Estimates for ideal, clean interfaces

Compound & Theory & Remark & Work of separation [J/m²] \\
\hline
cubic CoAl (110)/CdSb-type ZnAs (001) interface & ML-estimated r²SCAN+rVV10 & this method failed a lab check: work of separation & 1.91 \\
CuZn (110) on MgGa$_{2}$O$_{4}$ (001) & ML-estimated r²SCAN+rVV10 & this method failed a lab check: a work of adhesion's change between two substrates & 0.65 \\
hexagonal C (0001)/hexagonal Zn (0001) interface & ML-estimated r²SCAN+rVV10 & - & 0.37 \\
rhombohedral KNdTe$_{2}$ (10$\bar{1}$4)/cubic K$_{2}$SnCl$_{6}$ (110) interface & ML-estimated r²SCAN+rVV10 & - & 0.34 \\
cubic Nb$_{3}$Pt (100)/L12 ThRh$_{3}$ (100) interface & ML-estimated r²SCAN+rVV10 & - & 5.64 \\
I4/mcm Co2B(110) on I41md TaAs(103) & ML-estimated r²SCAN+rVV10 & - & 3.25 \\
hexagonal LaGa$_{2}$ (10$\bar{1}$2)/tetragonal NaMgAs (101) interface & ML-estimated r²SCAN+rVV10 & this method failed a lab check: work of separation & 1.44 \\
hexagonal MnAs (10$\bar{1}$0)/tetragonal KAgO (101) interface & ML-estimated r²SCAN+rVV10 & this method failed a lab check: work of separation & 0.54 \\